Properties predicted by machine learning for known or invented materials (not calculations):

Zr2Cu/gallium nitride (000-1) stack by ML-r2SCAN with HSE06 band edges (remark: this method failed a lab check) -> electron barrier 0.2 eV
C9H8MnO6(010) in P21 by ML-r2SCAN+U -> ionization energy 5.1 eV